Machine-learning estimates, not calculations

Task: estimate the ML-estimated r2SCAN+rVV10 result for NdHg (111) (Pm-3m)/IrO2 (101) (P42/mnm).
Answer: ideal work of separation 4.01 J/m^2

Task: estimate the ML-estimated r2SCAN+rVV10 result for CuAl2 (101) (I4/mcm)/V2B3 (010) (Cmcm).
Answer: ideal work of separation 3.93 J/m^2

Task: estimate the ML-estimated r2SCAN+rVV10 result for V3B4 (112) (Immm)/Ti2GaC (0001) (P63/mmc).
Answer: ideal work of separation 5.13 J/m^2

Q: What does ML-estimated r2SCAN+rVV10 give for MnGa (001) (P4/mmm)/NbBO4 (110) (I41/amd) (remark: this method failed a lab check: work of separation)?
A: The ideal work of separation is 2.08 J/m^2.

Task: estimate the ML-estimated r2SCAN+rVV10 result for Ce (111) deposited on TaN-terminated Ta2N (10−11) (remark: this method has passed no lab check, and failed one on pairs that react).
Answer: ideal work of separation 3.08 J/m^2

Task: estimate the ML-estimated r2SCAN+rVV10 result for LaSn3 (100) (Pm-3m)/ScPd3 (100) (Pm-3m).
Answer: ideal work of separation 3.05 J/m^2

Q: What does ML-estimated r2SCAN+rVV10 give for ScRh3 (110) (Pm-3m)/NbIr (100) (P4/mmm)?
A: The ideal work of separation is 6.4 J/m^2.

Task: estimate the ML-estimated r2SCAN+rVV10 result for BN (0001) (P63/mmc)/Cs2PtCl6 (111) (Fm-3m).
Answer: ideal work of separation 0.29 J/m^2

Q: What does ML-estimated r2SCAN+rVV10 give for Pd3Te2 (010) (Cmcm)/Cu2MgSiSe4 (010) (Pmn21) (remark: this method failed a lab check: work of separation)?
A: The ideal work of separation is 0.74 J/m^2.

Task: estimate the ML-estimated r2SCAN+rVV10 result for BiInO3 (010) (Pna21)/Mg2GeO4 (110) (Fd-3m).
Answer: ideal work of separation 2.76 J/m^2

Q: What does ML-estimated r2SCAN+rVV10 give for Fm-3m SrTe(100) on Fd-3m Si(111)?
A: The ideal work of separation is 0.94 J/m^2.

Q: What does ML-estimated r2SCAN+rVV10 give for MoO2 (100) (P42/mnm)/CaTi2O4 (010) (Cmcm)?
A: The ideal work of separation is 2.23 J/m^2.